Machine-learning estimates, not calculations

We ran surrogate r2SCAN on interstitial Sb in the +3 charge state in TiO2 (anatase) and found that its migration barrier is 1.55 eV.

We ran ML-predicted HSE06 on the 0 state of Co atom at an interstitial site in GaP (zinc-blende) and found that its migration barrier is 0.39 eV.

We ran surrogate HSE06 on the 0 state of Hf_i in YOF (rhombohedral) and found that its activation energy for migration is 1.74 eV.

We ran ML-predicted HSE06 on migration of interstitial Co in GeO2 (P42/mnm) (rutile, charge +3) and found that its migration barrier is 1.99 eV.